# Estimates from a network trained on simulations for materials that may not exist (not first-principles results)

ML-HSE06 predicts that Ag on Cd's site in Ag2CdSnS4 (Pmn21) (remark: further charges may be stable) has a (0/−) thermodynamic transition level above the valence band edge of 0.18 eV.
ML-PBEsol predicts that YTaC2 (R-3m) has a bulk modulus K of 224 GPa.
ML-r2SCAN+rVV10 predicts that C₅H₄ZnN₂O₅ (P2₁/c) has a hole effective mass m_p* of 6.7 m_e.
ML-r²SCAN predicts that Ru₃MoIn₁₂ (P4/mmm) has an estimated E_gap of 0.00 eV.